Please note that all values here are machine-learned estimates of the indicated method's results, not actual calculations or measurements. Some random noise has been added.

System: the a-Ba0.8La0.2O1.1/Si(100) heterointerface hosting an interstitial S atom (remark: an idealized interface; a learned potential made the glass); functional: estimated DFT-r2SCAN; segregation energy (negative when the best interface site is more stable than a site inside the semiconductor): -2.1 eV.
System: Bi on a host lattice site at the boundary between Ge(100) and a film of Re (hcp) (remark: an idealized interface); functional: estimated DFT-r2SCAN; segregation energy per dopant atom: -1.4 eV.
Method: estimated DFT-r2SCAN; property: dopant segregation energy (positive if the dopant prefers the semiconductor interior to every interface site); structure: the As-on-Si substitution at the interface between LaSe and Si(111) (remark: an idealized interface); value: -1.5 eV.
In this work, the interface segregation energy for N occupying one Si site placed at the a-Hf0.7Ga0.3O1.85-on-SiGe3(001) interface (remark: an idealized interface; a learned potential made the glass) at the estimated DFT-r2SCAN level is -1.4 eV.
Entry for Sn at a site normally held by Si in the interfacial region of Pd2Ge/SiGe(100) (remark: an idealized interface): estimated DFT-r2SCAN segregation energy (energy change on moving the dopant from inside the semiconductor to its most stable interface site) = -0.6 eV.
The estimated DFT-r2SCAN best-site segregation energy (interface minus semiconductor interior) for one Mn atom in an interstitial position at the interface of VSi2 on Ge(111) (remark: an idealized interface) is -3.7 eV.
The estimated DFT-r2SCAN functional places the segregation energy (final minus initial energy as the dopant leaves the semiconductor interior for the best interface site) for B on a host lattice site at the Si(110) face beneath a layer of Y2Au (relaxed from COD 2018284) (remark: an idealized interface) at -1.1 eV.
In the case of one Zr atom in an interstitial position at the interface that Si(100) forms with Pd5B2 (remark: an idealized interface), the interface segregation energy (lowest-energy interface site minus semiconductor bulk site) from estimated DFT-r2SCAN is about -2.66 eV.
Estimated DFT-r2SCAN puts the segregation energy per dopant atom for the Mg (hcp)/Si(100) heterointerface hosting a single Bi atom replacing Si (remark: an idealized interface) at about -1.4 eV.
For an interstitial F atom at the junction of K (bcc) and Si(111) (remark: an idealized interface), the estimated DFT-r2SCAN interfacial segregation energy (energy at the preferred interface site, taking the semiconductor interior as zero) is -3.9 eV.
This section concerns an interstitial Mn atom at the interface of a-HfSiO4 on Si(100) (remark: an idealized interface; a learned potential made the glass), whose interface segregation energy in estimated DFT-r2SCAN is -0.1 eV.
The bulk-to-interface transfer energy (dopant energy at the best interface site minus that in the semiconductor) obtained with estimated DFT-r2SCAN for an extra Hf atom between lattice sites sitting between the Zr2Ni (relaxed from COD 1539772) film and the SiGe(100) surface (remark: an idealized interface) is about -2.4 eV.
In this work, the segregation energy for B on the Si sublattice at the interface that SiGe(100) forms with Mo (bcc) (remark: an idealized interface) at the estimated DFT-r2SCAN level is about -1.3 eV.
In this work, the segregation energy (minimum dopant energy over interface sites minus its energy within the semiconductor) for a single Te atom replacing Si located at the Si(111)/TiOs boundary (remark: an idealized interface) at the estimated DFT-r2SCAN level is about -1.8 eV.
The estimated DFT-r2SCAN result for the interface segregation energy (lowest-energy interface site minus semiconductor bulk site) of a single O interstitial at the interface of Yb on Si(111) (remark: an idealized interface) is -2.2 eV.
Estimated DFT-r2SCAN | a-HfO1.22N0.52 on SiGe(100) with an extra Ti atom between lattice sites at the interface (remark: an idealized interface; a learned potential made the glass) | segregation energy (final minus initial energy as the dopant leaves the semiconductor interior for the best interface site) | -2.3 eV
For the best-site segregation energy for a substitutional As atom at the interface of Ge(100) with an overlayer of Ta (bcc) (remark: an idealized interface), the estimated DFT-r2SCAN value is -1.4 eV.
